Output of a DFT surrogate:

ML-r2SCAN meta-GGA gives amorphous SiO2/HfO2 with an oxide layer of 75% Ho and 25% Hg (remark: a learned potential made the glass; this method failed a lab check; the HfO2 is largely crystalline) a threshold shift of -0.631 V.

ML-r2SCAN meta-GGA gives amorphous SiO2/HfO2 with an oxide layer of 50% Li and 50% Ti (remark: a learned potential made the glass; this method failed a lab check; the HfO2 is largely crystalline) a threshold shift of -0.628 V.

ML-r2SCAN meta-GGA predicts that a-SiO₂/(Tm,W)O_x/a-HfO₂ (Tm:W = 50:50 in the interlayer) (remark: a learned potential made the glass; this method failed a lab check; the HfO2 is largely crystalline) has a threshold shift of -0.120 V.

ML-r2SCAN meta-GGA gives amorphous SiO2/HfO2 with an oxide layer of 75% Sc and 25% Pb (remark: a learned potential made the glass; this method failed a lab check; the HfO2 is largely crystalline) a threshold shift of -0.342 V.

ML-r2SCAN meta-GGA predicts that a-SiO₂/(Zr,Tc)O_x/a-HfO₂ (Zr:Tc = 75:25 in the interlayer) (remark: a learned potential made the glass; this method failed a lab check; the HfO2 is largely crystalline) has a threshold shift of -0.213 V.

ML-r2SCAN meta-GGA gives an amorphous SiO₂/HfO₂ stack with an oxide layer whose cations are 50% boron and 50% strontium at a combined areal density of 10.9×10¹⁴ cm⁻² (remark: a learned potential made the glass; this method failed a lab check; the HfO2 is largely crystalline) a threshold shift of -0.783 V.

ML-r2SCAN meta-GGA predicts that a-SiO₂/(La,W)O_x/a-HfO₂ (La:W = 75:25 in the interlayer) (remark: a learned potential made the glass; this method failed a lab check; the HfO2 is largely crystalline) has a threshold shift of -0.503 V.

ML-r2SCAN meta-GGA gives a-SiO₂/(Yb,Sn)O_x/a-HfO₂ (Yb:Sn = 75:25 in the interlayer) (remark: a learned potential made the glass; this method failed a lab check; the HfO2 is largely crystalline) a threshold shift of -0.196 V.